Estimates from a network trained on simulations for real and hypothetical materials (not calculations)

rhombohedral TlSi₂O₄ in R3̄m was studied in ML-DFT-HSE06, where its predicted Eg equals 1.7 eV.
Within ML-r2SCAN+rVV10, without spin-orbit coupling, over all directions, triclinic ZrTi₂Mo₁₈Se₂₄ in P1̄ is found to have an average electron effective mass of 4 m0.
As diffusing interstitially in rhombohedral Ba₃As₂ in R3̄c (ion charge: 3, path: the easiest) was studied in ML-HSE06 on a learned potential's paths, where its activation barrier for hopping equals 0.7 eV.
Al3Sc(111) on NaTaO3(001) (orthorhombic perovskite structure) was studied in ML-r2SCAN+rVV10 with HSE06 band edges, where its n-SBH equals 0.0 eV.
Within ML-r2SCAN+rVV10, hexagonal ZrMoN₂ in P6₃/mmc is found to have a Drude plasma frequency of 4.6 eV.
Within ML-DFT-HSE06, tetragonal C₂₄H₂₀AlRb in I4̄2m is found to have a predicted Eg of 4.9 eV.
Within ML-DFT-r2SCAN, trigonal CaCdO₂ in P3₁21 is found to have a mh* of 4 m0.
Within ML-DFT-r2SCAN, rhombohedral ThZn₂GaGePd₇ in R3m is found to have an E_f of -0.6 eV atom⁻¹.
Within ML-DFT-r2SCAN, the Al_Pt–Pt_Al double antisite in orthorhombic PtAl₃ in Pnma (charge: 0) is found to have a close anti-site pair energy of 2.2 eV.
Within ML-r2SCAN+rVV10 with HSE06 band edges, C2/c Ta6S(100) on P42/mnm RuIn3(101) (remark: this method failed a lab check) is found to have an n-SBH of 0.2 eV.
monoclinic Zn₅Co₂O₈ in Cm was studied in ML-r2SCAN+U, where its mh* equals 3.1 m0.
Within ML-r2SCAN+rVV10, Li2Ga2H33C20N11 in Pnnm is found to have a predicted Eg of 4.1 eV.
tetragonal Hf₅Al₄Ru in P4/mmm was studied in ML-DFT-r2SCAN, where its compression modulus equals 129 GPa.
β-Al0.5In0.5GaO3/β-Al1.5Ga0.5O3 on β-Al1.5In0.25Ga0.25O3(001) was studied in an ML model of a dielectric-dependent hybrid+SOC (remark: this method failed a lab check), where its electron barrier from β-Al₀.₅In₀.₅GaO₃ into β-Al₁.₅Ga₀.₅O₃ equals 1.4 eV.
Within ML-DFT-r2SCAN, monoclinic Na₃LaPu₂Te₆ in C2/m is found to have a clamped-ion permittivity ε∞ computed with the r2SCAN functional of 6.8.
monoclinic Na₃Ca₂SbO₆ in C2/c was studied in ML-DFT-r2SCAN, where its average electron effective mass equals 0.4 m0.
Within ML-PBEsol+U, orthorhombic Nb₂Ir₃Pt₂O₁₃ in Pbcn (remark: without LO-TO splitting) is found to have a top zone-centre optical mode of 779 cm⁻¹.
Within ML-r2SCAN+rVV10, Os(0001) on TaSi2(0001) (C40 structure) (remark: this method failed a lab check) is found to have a work of separation of 5.5 J m-2.
Within ML-r2SCAN+rVV10, glassy Ti-Ta-Ge-O (cation ratio Ti:Ta:Ge = 75:15:10) (remark: a learned potential made the glass) is found to have a volumetric mass density of 4.7 g/cm^3.
Within ML-DFT-HSE06, Nd replacing Mg in orthorhombic Mg₂SnGeN₄ in Pmn2₁ (remark: further charges may be stable; 4f levels left out) is found to have a (+/0) charge transition level above the VBM of 2.7 eV.
Within ML-r2SCAN and HSE06, GdY3O6 in C2 is found to have a total (electronic + ionic) dielectric constant of 13.
CaGaTiN3 in P3c1 was studied in ML-DFT-r2SCAN, where its average electron effective mass equals 0.9 m0.
Within ML-HSE06+SOC, the GaPSb (Sb fraction 0.4375)/Al₀.₄₃₇₅Ga₀.₅₆₂₅As₀.₅Sb₀.₅ heterojunction, pseudomorphic on Ge(110) (remark: this method failed a lab check) is found to have a hole barrier from GaP₀.₅₆₂₅Sb₀.₄₃₇₅ into Al₀.₄₃₇₅Ga₀.₅₆₂₅As₀.₅Sb₀.₅ of -0.1 eV.
Within ML-r2SCAN and HSE06, monoclinic Li₃RuO₄ in P2/c is found to have a total (electronic + ionic) dielectric constant of 19.